* GaSb/In0.1875Al0.375Ga0.4375Sb heterojunction, coherently strained to (001)-oriented GaSb: ML-HSE06+SOC (remark: this method failed a lab check) barrier height for electrons going from GaSb to In0.1875Al0.375Ga0.4375Sb 0.30 eV